Crystal; Space group; Case; Theory; Remark; Result
Rb2BaCd2Se4; C2/m; neutral cadmium vacancy (V_{Cd}), Cd-rich; ML-r²SCAN+rVV10; -; formation energy 2.61 eV
AlP(11-20) surface; P63mc; -; ML-r²SCAN+rVV10; -; surface energy 1.04 J/m2
Fe2Si6Ir17Ru3; Imma; -; ML-DFT-r2SCAN; -; shear modulus 143 GPa
BaC6O3NH2Cl2; P-1; Ba migration by the vacancy mechanism, charge: 1, path: the easiest; ML-r²SCAN+rVV10 on a learned potential's paths; -; migration barrier 1.33 eV
crystalline RuZr on amorphous HfO2; -; -; ML-DFT-r2SCAN; a learned potential made the glass; unrelaxed work of separation 3.69 J/m²
MgSm2Th4B7(0001) surface; P63/mmc; -; ML-DFT-r2SCAN; -; surface energy 0.81 J/m2
CaMgO; P-62m; -; ML-DFT-r2SCAN; -; bulk modulus 70 GPa
a-Si0.52Al0.36Ti0.07Sc0.05O1.093N0.468; -; -; ML-DFT-r2SCAN; a learned potential made the glass; formation energy -2.41 eV/atom
Ta2Co on 3C-SiC(001); -; -; ML-r²SCAN with HSE06 band edges; this method failed a lab check; electron barrier 0.51 eV
amorphous 50.4Al2O3·34.7TiO2·14.9La2O3; -; -; ML-r²SCAN with HSE06's shift; "a learned potential made the glass; this method failed a lab check"; predicted Tauc gap 4.56 eV
HoSnF7; P21; -; ML-DFT-r2SCAN; -; hole mass 19.7 m_e
ordered Ba0.75Sr0.25CuO2; P21; -; ML-DFT-r2SCAN; -; hole mass 1.21 m_e
Ti6AuBi2; P-62m; -; ML-DFT-r2SCAN; -; plasma frequency 1.80 eV
Ba3P2Se8; P21/c; hydrogen dopant on a selenium site (H_{Se}); ML-r²SCAN+rVV10 with HSE06 band edges; further charges may be stable; transition level above valence band (+1/0) 0.92 eV
film of Sb(0001) on baddeleyite-type ZrO2(001); -; -; ML-r²SCAN+rVV10 with HSE06 band edges; -; electron barrier 1.53 eV
Sr2PdSn3; Fmmm; -; ML-DFT-r2SCAN; -; formation energy -0.71 eV/atom
amorphous Y61Ta20Ga19 oxide; -; -; ML-r²SCAN with HSE06's shift; "a learned potential made the glass; this method failed a lab check"; predicted Tauc gap 5.10 eV
Sr2Bi3P3O14; P-1; -; ML-DFT-r2SCAN; -; hole mass 4.5 m_e
ordered K0.75Li0.25Ge; Fdd2; -; ML-DFT-r2SCAN; -; mean linear thermal expansion at 300 K 29.0 ppm/K
Li3Sc3TiSe8; R-3m; -; ML-DFT-r2SCAN; -; predicted band gap 0.83 eV
Er2GeSi2; Immm; -; ML-DFT-r2SCAN; -; resistivity at 300 K 24.3 μΩ cm
ZrFe3SnO10; Pbca; -; ML-DFT-r2SCAN; -; shear modulus 78 GPa
Al2SnO4; Ama2; hydrogen in an interstitial position (H_{i}); an ML model of the study of a defect (r²SCAN, against HSE06's band edges); further charges may be stable; defect's formation energy in mid-gap, under the growth that favours it 1.30 eV
film of Ta(110) on Pd2Si(11−21); -; -; ML-r²SCAN+rVV10; this method failed a lab check; work of separation 4.11 J/m²
amorphous SiO2/HfO2 with an oxide layer of Be; -; -; ML-DFT-r2SCAN; "a learned potential made the glass; this method failed a lab check; the HfO2 is largely crystalline"; threshold shift 0.054 V
amorphous 45.9Al2O3·37.6La2O3·9.2TeO2·7.3TiO2; -; -; ML-DFT-r2SCAN; a learned potential made the glass; predicted gap with tail states 3.66 eV
junction between SrHfO3 and SrSnO3, (001) orientation, at the in-plane lattice constant of SrZr0.5Hf0.5O3; -; -; an ML model of a dielectric-dependent hybrid+SOC; this method failed a lab check; hole barrier from the first layer into the second 0.08 eV
Ba6Hf3O10(O2)2; C2/m; neutral oxygen vacancy (V_{O}), O-rich; ML-r²SCAN+rVV10; -; formation energy 1.06 eV
Ti0.8Al0.2O1.9 on a Si substrate; -; -; ML-r²SCAN with hybrid band edges; "a learned potential made the glass; this method failed a lab check"; electron barrier 0.17 eV
Ta3Mn6V11Cr2Fe12(001) surface; I4/mmm; -; ML-RPBE; -; adsorption energy of S by RPBE -2.83 eV
LuCr2Bi4(101) surface; Ibca; -; ML-DFT-PBEsol; -; surface energy 0.63 J/m2
ScRh3/ZnS(001); -; -; ML-r²SCAN with HSE06 band edges; this method failed a lab check; electron barrier 0.85 eV